formula & space group & system & method & result \\
\hline
TaZrAs & No. 19 & point defect V(Ta)[0], tantalum-rich environment & ML-r²SCAN & formation energy 1.71 eV \\
ThSmN2 & No. 166 & - & ML-r2SCAN+rVV10 & plasma energy 5.09 eV \\
(010) V4Bi2O13 surface & No. 36 & - & an ML model of the study of adsorption in HSE06+D4 (starting from r2SCAN's structures) & adsorption energy of oxygen from HSE06 with the D4 dispersion correction 3.76 eV \\
(110) Cr2Tc2GeRh8W surface & No. 225 & - & ML-r²SCAN & surface energy γ 2.40 J/m2 \\